# Predictions of a model fitted to DFT for real and hypothetical materials (not first-principles results)

Calculations on non-crystalline Ta$_{2}$O$_{5}$/TiO$_{2}$-doped SiO$_{2}$ (14.9 mol% Ta$_{2}$O$_{5}$ and 9.2 mol% TiO$_{2}$) with ML-r²SCAN (remark: a learned potential made the glass) yield an estimated gap with tail states of 3.82 eV.

With ML-r²SCAN, we obtain for non-crystalline Mg$_{0.5}$Si$_{0.5}$O$_{0.77}$N$_{0.49}$ (remark: a learned potential made the glass) an estimated gap with tail states of 3.13 eV.

With ML-HSE06, we obtain for non-crystalline MgO-GeO$_{2}$-TiO$_{2}$ (20 mol% GeO$_{2}$ and 8 mol% TiO$_{2}$, balance MgO) (remark: a learned potential made the glass) an estimated gap with tail states of 4.56 eV.

With ML-r2SCAN+D3, we obtain for non-crystalline Se$_{69}$Sb$_{26}$Si$_{5}$ (remark: a learned potential made the glass) an estimated gap without tail states of 1.23 eV.

With ML-r²SCAN, we obtain for non-crystalline GeO$_{2}$-Al$_{2}$O$_{3}$-TiO$_{2}$ (16.3 mol% Al$_{2}$O$_{3}$ and 12.8 mol% TiO$_{2}$, balance GeO$_{2}$) (remark: a learned potential made the glass) an estimated gap with tail states of 3.43 eV.

With ML-HSE06, we obtain for non-crystalline Si$_{0.64}$Ta$_{0.36}$O$_{1.9}$N$_{0.19}$ (remark: a learned potential made the glass) an estimated gap with tail states of 4.08 eV.

With ML-r²SCAN, we obtain for amorphous S81La19 oxynitride with 19% N (remark: a learned potential made the glass) an estimated gap with tail states of 3.25 eV.

With ML-HSE06, we obtain for amorphous Si76Mg13Ti11 oxynitride with 31% N (remark: a learned potential made the glass) an estimated gap with tail states of 3.23 eV.

Calculations on non-crystalline Te$_{41}$Se$_{34}$Si$_{25}$ with ML-r2SCAN+D3 (remark: a learned potential made the glass) yield an estimated gap without tail states of 1.54 eV.

With ML-r²SCAN, we obtain for amorphous Mg49Si23Sc15La13 oxide (remark: a learned potential made the glass) an estimated gap with tail states of 4.14 eV.

With ML-HSE06, we obtain for non-crystalline Al$_{0.55}$Si$_{0.23}$Ta$_{0.22}$O$_{1.04}$N$_{0.53}$ (remark: a learned potential made the glass) an estimated gap with tail states of 3.69 eV.

With ML-HSE06, we obtain for amorphous Sb91Sc9 oxynitride with 18% N (remark: a learned potential made the glass) an estimated gap with tail states of 2.88 eV.

With ML-HSE06, we obtain for non-crystalline Te$_{78}$Ga$_{22}$ (remark: a learned potential made the glass) an estimated gap without tail states of 1.28 eV.

Calculations on non-crystalline S$_{71}$Si$_{18}$As$_{11}$ with ML-HSE06 (remark: a learned potential made the glass) yield an estimated gap without tail states of 3.33 eV.

Calculations on amorphous As59Ge4Se37 with ML-r2SCAN+D3 (remark: a learned potential made the glass) yield an estimated gap without tail states of 1.50 eV.

Calculations on non-crystalline Y$_{2}$O$_{3}$-B$_{2}$O$_{3}$ (39 mol% B$_{2}$O$_{3}$, balance Y$_{2}$O$_{3}$) with ML-r²SCAN (remark: a learned potential made the glass) yield an estimated gap with tail states of 4.40 eV.

Calculations on non-crystalline Se$_{63}$Mg$_{17}$Ga$_{13}$Ge$_{7}$ with ML-r2SCAN+D3 (remark: a learned potential made the glass) yield an estimated gap without tail states of 1.92 eV.

With ML-r2SCAN+D3, we obtain for non-crystalline Sb$_{61}$As$_{29}$Te$_{7}$Pd$_{3}$ (remark: a learned potential made the glass) an estimated gap without tail states of 1.06 eV.

With ML-HSE06, we obtain for amorphous As25Ga24Ge10Se41 (remark: a learned potential made the glass) an estimated gap without tail states of 2.11 eV.

Calculations on amorphous Si74Sr14Ta12 oxide with ML-HSE06 (remark: a learned potential made the glass) yield an estimated gap with tail states of 5.21 eV.

With ML-r2SCAN+D3, we obtain for non-crystalline Se$_{64}$Sb$_{26}$Si$_{10}$ (remark: a learned potential made the glass) an estimated gap without tail states of 1.68 eV.

Calculations on amorphous Al77Si19Mg4 oxide with ML-HSE06 (remark: a learned potential made the glass) yield an estimated gap with tail states of 5.35 eV.

Calculations on non-crystalline Te$_{73}$Se$_{27}$ with ML-HSE06 (remark: a learned potential made the glass) yield an estimated gap without tail states of 1.20 eV.

Calculations on non-crystalline SiO$_{2}$-Al$_{2}$O$_{3}$-SrO (18.4 mol% SrO and 14.9 mol% Al$_{2}$O$_{3}$, balance SiO$_{2}$) with ML-HSE06 (remark: a learned potential made the glass) yield an estimated gap with tail states of 5.58 eV.

Calculations on amorphous Sb80Ti20 oxynitride with 9% N with ML-HSE06 (remark: a learned potential made the glass) yield an estimated gap with tail states of 3.09 eV.

With ML-HSE06, we obtain for non-crystalline SiO$_{2}$-La$_{2}$O$_{3}$-SrO-Sc$_{2}$O$_{3}$ (18.4 mol% La$_{2}$O$_{3}$, 13.5 mol% SrO and 4.3 mol% Sc$_{2}$O$_{3}$, balance SiO$_{2}$) (remark: a learned potential made the glass) an estimated gap with tail states of 5.70 eV.

Calculations on amorphous Se91Mg9 oxide with ML-r²SCAN (remark: a learned potential made the glass) yield an estimated gap with tail states of 3.03 eV.

With ML-r²SCAN, we obtain for non-crystalline Si$_{0.81}$La$_{0.19}$O$_{1.46}$N$_{0.3}$ (remark: a learned potential made the glass) an estimated gap with tail states of 3.60 eV.

Calculations on non-crystalline Si$_{0.88}$Y$_{0.09}$Mg$_{0.03}$O$_{1.22}$N$_{0.47}$ with ML-HSE06 (remark: a learned potential made the glass) yield an estimated gap with tail states of 4.64 eV.

Calculations on non-crystalline Se$_{73}$Si$_{14}$Ge$_{13}$ with ML-HSE06 (remark: a learned potential made the glass) yield an estimated gap without tail states of 2.53 eV.

With ML-HSE06, we obtain for amorphous Ge29Te11As6Se54 (remark: a learned potential made the glass) an estimated gap without tail states of 1.94 eV.

Calculations on non-crystalline Se$_{71}$Sb$_{15}$As$_{14}$ with ML-HSE06 (remark: a learned potential made the glass) yield an estimated gap without tail states of 1.75 eV.